Machine-learning estimates for real and hypothetical materials (not calculations):

formula, symmetry, system, method, remark, result
P42/mnm MgF2(110) on P4/nmm SrHCl(001), -, -, ML-r2SCAN+rVV10, this method failed a lab check, work of separation 0.32 J/m²
Ba₂Sb₂O₂Se₃, C2/m, -, ML-DD-r2SCANH with spin-orbit coupling, -, predicted band gap 1.37 eV
CrAlBeSe₄ (001) surface, Imma, -, ML-DFT (r2SCAN), -, ionization potential 5.87 eV
"largely disordered Lu₃Hf gate on a-ZrO₂, interfacial oxygen 4.5 nm⁻²", -, -, ML-DFT (r2SCAN), a learned potential made the glass, unrelaxed work of separation 5.08 J/m²
wurtzite-stannite ZnAg₂SiS₄, -, fluorine incorporated on the sulfur sublattice, ML-r2SCAN with HSE06 band edges, further charges may be stable, transition level above valence band (0/-1) 1.89 eV
NbInF₈, P1, -, ML-DFT (r2SCAN), -, mean lattice thermal conductivity with one isotope of each element at 300 K by the Boltzmann equation in r2SCAN 1.20 W/(m K)
SnRu₂, Pnma, "Ru–Sn antisite pair, charge: 0", ML-DFT (r2SCAN), -, energy to exchange two nearby atoms 1.11 eV
a-Ga₂Zr₂O₇ deposited on GaSb, -, -, ML-r2SCAN with hybrid band edges, a learned potential made the glass; this method failed a lab check, electron barrier 1.44 eV
InZn₂CuS₄, Pmn2₁, zinc vacancy, ML-r2SCAN+rVV10 with HSE06 band edges, further charges may be stable, transition level above valence band (0/-1) 0.30 eV
K2Sr3O4, R-3m, interstitial Sr, ML-r2SCAN with HSE06 band edges, further charges may be stable, transition level above valence band (+1/0) 4.28 eV
Ag₂GaMn, P4₂/mnm, "neutral manganese vacancy, Mn-rich", ML-DFT (r2SCAN), -, formation energy 0.72 eV
Pd₁₀In₃Al₂Se₁₅, P-3m1, -, ML-r2SCAN+rVV10, -, plasma frequency 1.81 eV
Mo2Zr2N3, C2/m, "N migration by the interstitial mechanism, path: the easiest", ML-r2SCAN on a learned potential's paths, -, migration barrier 1.85 eV
"HfPd₃/Si(001) Schottky junction, with Ca segregated at the interface", -, -, ML-r2SCAN with HSE06 band edges, this method failed a lab check, electron barrier 0.44 eV
Na₃FeSb₂O₈, C2/c, -, ML-hybrid DFT (HSE06), -, electronic permittivity 3.35
Ni₃MgSi₇, R-3c, "Ni–Si antisite pair, charge: 0", ML-DFT (r2SCAN), -, energy to exchange two nearby atoms 1.61 eV